# Values estimated by a neural network (not simulated directly)

ML-HSE06+SOC run on Si0.875Ge0.0625Sn0.0625/Si on Si0.40625Ge0.59375(001) finished: estimated band gap of Si = 0.72 eV
ML-r2SCAN run on HfTa2Ga (space group Cmcm) finished: average volume per atom = 18.6 Å³/atom
ML-r2SCAN+U run on RbCeCu₂F₈ (space group I422, No. 97) finished: estimated minimum direct energy gap = 0.34 eV
ML-r2SCAN run on W2LaFe5B2 (space group C2221) finished: figure of merit ρλ along the optimal transport axis = 22.2 ×10⁻¹⁶ Ω m²
ML-r2SCAN shifted to the HSE06 gap run on KAsSeO6 (space group P312) finished: Δn(λ → ∞) = 0.091
ML-r2SCAN run on Li₆Mg₃Si₃Se₄S₈ (space group Amm2, No. 38) finished: effective mass of the hole polaron = 2.62 m0
ML-r2SCAN run on MgZr₄SnC₂ (space group P-6m2, No. 187) finished: wavelength of the reflectance dip = 450 nm
ML-r2SCAN+rVV10 run on GeSe3S (space group Ama2), at 300 K finished: κph with boundary scattering for 100 nm grains = 0.93 W m-1 K-1